Crystal, Space group, Functional, Lead of parallel spins over the best other order [meV per magnetic atom]
BaCuSn, Cmcm, ML-DFT (r2SCAN), -3
MgCdCoTe₅, P6₃mc, ML-r2SCAN+rVV10, -5